Machine-learning estimates, not calculations

Within ML-estimated r²SCAN+rVV10, the MgB<sub>2</sub>(0001)/V<sub>2</sub>AlC(0001) interface is found to have a work of separation of 6.39 J/m².